Predictions of a model fitted to DFT for known or invented materials (not first-principles results).

| Formula | Space group | Method | Phonon contribution to the Helmholtz free energy (T = 100 K) [meV atom⁻¹] |
|---|---|---|---|
| Cu1 P1 S1 Sn1 | R3m | ML-DFT (r2SCAN) | 32.7 |